CsBiBe2Cl8 [R-3]
functional: ML-r2SCAN with spin–orbit coupling
linear spin-splitting coefficient of the conduction band: 0.000 eV Å

monoclinic K<sub>2</sub>BaCd<sub>2</sub>O<sub>4</sub> [C2/m, monoclinic]
functional: ML-r2SCAN with spin–orbit coupling
linear spin-splitting coefficient of the conduction band: 0.000 eV Å

monoclinic Y<sub>3</sub>BiS<sub>6</sub> [P2<sub>1</sub>/m, monoclinic]
functional: ML-r2SCAN with spin–orbit coupling
linear spin-splitting coefficient of the conduction band: 0.000 eV Å

Na2Tl2PdO6 [C2/m]
functional: ML-r2SCAN with spin–orbit coupling
linear spin-splitting coefficient of the conduction band: 0.000 eV Å

triclinic C<sub>13</sub>H<sub>10</sub>BrCl<sub>3</sub>O [P-1, triclinic]
functional: ML-r2SCAN with spin–orbit coupling
linear spin-splitting coefficient of the conduction band: 0.000 eV Å

triclinic C<sub>14</sub>H<sub>18</sub>Br<sub>2</sub>N<sub>2</sub>Al [P-1, triclinic]
functional: ML-r2SCAN with spin–orbit coupling
linear spin-splitting coefficient of the conduction band: 0.000 eV Å

monoclinic Ba<sub>2</sub>Ni<sub>3</sub>O<sub>8</sub> [C2/m, monoclinic]
functional: ML-r2SCAN with spin–orbit coupling
linear spin-splitting coefficient of the conduction band: 0.000 eV Å

BaLaCuSe3 [P21/m]
functional: ML-r2SCAN with spin–orbit coupling
linear spin-splitting coefficient of the conduction band: 0.000 eV Å

rhombohedral Tl<sub>2</sub>CdSCl<sub>4</sub> [R-3m, rhombohedral]
functional: ML-r2SCAN with spin–orbit coupling
linear spin-splitting coefficient of the conduction band: 0.000 eV Å

monoclinic KPO<sub>3</sub> [P2<sub>1</sub>/c, monoclinic]
functional: ML-r2SCAN with spin–orbit coupling
linear spin-splitting coefficient of the conduction band: 0.000 eV Å

Mg2CaTe3 [Fddd]
functional: ML-r2SCAN with spin–orbit coupling
linear spin-splitting coefficient of the conduction band: 0.000 eV Å

C4H4Ge6Te2 [C2/c]
functional: ML-r2SCAN with spin–orbit coupling
linear spin-splitting coefficient of the conduction band: 0.000 eV Å

monoclinic CsAlSe<sub>2</sub> [C2/c, monoclinic]
functional: ML-r2SCAN with spin–orbit coupling
linear spin-splitting coefficient of the conduction band: 0.000 eV Å

monoclinic C<sub>15</sub>H<sub>11</sub>Cl<sub>2</sub>O<sub>3</sub>Zn [C2/c, monoclinic]
functional: ML-r2SCAN with spin–orbit coupling
linear spin-splitting coefficient of the conduction band: 0.000 eV Å

trigonal LiAlGaAgO<sub>4</sub> [P-3m1, trigonal]
functional: ML-r2SCAN with spin–orbit coupling
linear spin-splitting coefficient of the conduction band: 0.000 eV Å

Sc2ZnSe4 [Fd-3m]
functional: ML-r2SCAN with spin–orbit coupling
linear spin-splitting coefficient of the conduction band: 0.000 eV Å

Cs2SiCl6 [Fm-3m]
functional: ML-r2SCAN with spin–orbit coupling
linear spin-splitting coefficient of the conduction band: 0.000 eV Å

C12O9Cl3Ru2Sr [P-1]
functional: ML-r2SCAN with spin–orbit coupling
linear spin-splitting coefficient of the conduction band: 0.000 eV Å

monoclinic NaSbOF<sub>4</sub> [C2/c, monoclinic]
functional: ML-r2SCAN with spin–orbit coupling
linear spin-splitting coefficient of the conduction band: 0.000 eV Å

rhombohedral SrTm<sub>2</sub>O<sub>4</sub> [R-3c, rhombohedral]
functional: ML-r2SCAN with spin–orbit coupling
linear spin-splitting coefficient of the conduction band: 0.000 eV Å

Tl3YAs2S6 [P-3m1]
functional: ML-r2SCAN with spin–orbit coupling
linear spin-splitting coefficient of the conduction band: 0.000 eV Å

K2BaThTe4 [P2/m]
functional: ML-r2SCAN with spin–orbit coupling
linear spin-splitting coefficient of the conduction band: 0.000 eV Å

tetragonal SrBiO<sub>2</sub>At [I4mm, tetragonal]
functional: ML-r2SCAN with spin–orbit coupling
linear spin-splitting coefficient of the conduction band: 1.072 eV Å

Li3HfTa2NbGeO10 [R3m]
functional: ML-r2SCAN with spin–orbit coupling
linear spin-splitting coefficient of the conduction band: 0.154 eV Å

Na8Sn4GeTe10Se3 [P-1]
functional: ML-r2SCAN with spin–orbit coupling
linear spin-splitting coefficient of the conduction band: 0.000 eV Å

tetragonal K<sub>5</sub>Ni<sub>3</sub>Cl<sub>6</sub>F<sub>7</sub> [P4/mbm, tetragonal]
functional: ML-r2SCAN with spin–orbit coupling
linear spin-splitting coefficient of the conduction band: 0.000 eV Å

cubic PrSmAlFeO<sub>6</sub> [I2<sub>1</sub>3, cubic]
functional: ML-r2SCAN with spin–orbit coupling
linear spin-splitting coefficient of the conduction band: 0.067 eV Å

orthorhombic AgCs2CuH4 [Fddd]
functional: ML-r2SCAN with spin–orbit coupling
linear spin-splitting coefficient of the conduction band: 0.000 eV Å

FrLuS2O8 [P-3m1]
functional: ML-r2SCAN with spin–orbit coupling
linear spin-splitting coefficient of the conduction band: 0.000 eV Å

rhombohedral AcBe<sub>3</sub>P<sub>3</sub> [R-3, rhombohedral]
functional: ML-r2SCAN with spin–orbit coupling
linear spin-splitting coefficient of the conduction band: 0.000 eV Å

cubic LaFeF<sub>6</sub> [Fm-3m, cubic]
functional: ML-r2SCAN with spin–orbit coupling
linear spin-splitting coefficient of the conduction band: 0.000 eV Å

triclinic Pb<sub>5</sub>V<sub>3</sub>O<sub>12</sub>Cl [P-1, triclinic]
functional: ML-r2SCAN with spin–orbit coupling
linear spin-splitting coefficient of the conduction band: 0.000 eV Å